formula & space group & system & theory & activation energy for migration [eV] \\
\hline
monoclinic C$_4$H$_6$N$_{11}$NaO$_2$ & C2/c, #15 & O vacancy hopping, ion charge: -2, path: the easiest & ML-r2SCAN+U+rVV10 on a learned potential's paths & 1.36 \\
CuGeO3 & R-3 & Cu migration by the vacancy mechanism, charge: 2, path: the easiest & ML-r2SCAN on a learned potential's paths & 1.93 \\
orthorhombic FrTaTeO$_6$ & Imma, #74 & diffusion of interstitial Fr, ion charge: 4, path: the easiest & ML-HSE06 on a learned potential's paths & 0.90 \\
CuI2O6 & P-1 & Cu migration by the vacancy mechanism, charge: 2, path: the easiest & ML-r2SCAN on a learned potential's paths & 1.31 \\
orthorhombic Y$_2$N$_3$ & Pnma, #62 & N vacancy hopping, path: the easiest & ML-r2SCAN on a learned potential's paths & 1.18 \\
orthorhombic AuCuS & Pnma, #62 & diffusion of interstitial Au, ion charge: 1, path: the easiest & ML-HSE06 on a learned potential's paths & 0.28 \\
orthorhombic ordered In$_{0.5}$Al$_{1.5}$O$_3$ & Pbcn, #60 & In vacancy hopping, ion charge: 2, path: the easiest & ML-HSE06 on a learned potential's paths & 1.81 \\
monoclinic YRe$_2$Si$_2$ & P2$_1$/m, #11 & Re vacancy hopping, path: the easiest & ML-r2SCAN on a learned potential's paths & 3.03 \\
NpSe3 & P21/m & Se migration by the vacancy mechanism, path: the easiest & ML-r2SCAN+rVV10 on a learned potential's paths & 0.85 \\
Mg3Al3B10O & R3m & O migration by the vacancy mechanism, path: the easiest & ML-r2SCAN on a learned potential's paths & 3.08 \\
orthorhombic MoO$_3$ & Pcca, #54 & diffusion of interstitial O, ion charge: 2, path: the easiest & ML-HSE06 on a learned potential's paths & 0.95 \\
rhombohedral AgGa$_2$Al$_2$ & R-3m, #166 & diffusion of interstitial Ag, path: the easiest & ML-r2SCAN on a learned potential's paths & 0.20 \\
monoclinic TlBe$_5$Cl$_{11}$ & C2/m, #12 & Tl vacancy hopping, ion charge: 1, path: the easiest & ML-HSE06 on a learned potential's paths & 0.81 \\
tetragonal Al & I4/mmm, #139 & Al vacancy hopping, path: the easiest & ML-r2SCAN on a learned potential's paths & 0.61 \\
SrCr2O2 & I41/amd & Cr migration by the vacancy mechanism, charge: 1, path: the easiest & ML-HSE06 on a learned potential's paths & 1.41 \\
rhombohedral BeNi$_7$C$_{32}$O$_{32}$ & R3, #146 & Be vacancy hopping, ion charge: 2, path: the easiest & ML-r2SCAN+rVV10 on a learned potential's paths & 1.90 \\